Surrogate-model predictions

According to surrogate DFT-HSE06, Zn on Al's site next to interstitial Na in α-Al2O3 in R-3c has a binding energy (positive if they attract) (Zn_Al(+1) + Na_i(+1) → Zn_Al–Na_i(+2)) of -0.04 eV.
According to estimated DFT-HSE06, the (C(Ga)–Nb(Ga)) defect complex in GaN (gallium nitride) has a binding energy (positive if they attract) (Fermi level at the valence band's top) of -0.24 eV.
At the ML-estimated DFT-r2SCAN level, interstitial As diffusion in tetragonal zirconia in #137 (charge state +5) shows a migration barrier of 2.67 eV.
At the surrogate DFT-HSE06 level, the (Co(i)–H(i)) defect complex in 4H-silicon carbide in #186 (remark: shallow levels aren't counted) shows a transition level above valence band (+1/0) of 1.34 eV.
According to estimated DFT-HSE06, Br on O's site next to Lu on Hf's site in HfO2 in Pca21 (remark: shallow levels aren't counted) has a transition level below conduction band (+3/+2) of 5.72 eV.
According to ML-estimated DFT-HSE06, Ga-vacancy-assisted migration of Ga-site W in β-gallium oxide in #12 (charge state 0) has a migration barrier of 3.05 eV.
At the ML-DFT-HSE06 level, the (Si(Ge)–Y(Ge)) defect complex in α-quartz germanium dioxide shows a binding energy (positive if they attract) (Si_Ge(0) + Y_Ge(0) → Si_Ge–Y_Ge(0)) of 0.41 eV.
According to surrogate DFT-HSE06, the (P(N)–Sr(Al)) defect complex in AlN (aluminum nitride) has a binding energy (positive if they attract) (P_N(+1) + Sr_Al(+1) → P_N–Sr_Al(+2)) of 1.78 eV.
At the estimated DFT-HSE06 level, the (Mg(Si)–Fe(i)) defect complex in Si (silicon) shows a binding energy (positive if they attract) (Fermi level at the valence band's top) of 1.16 eV.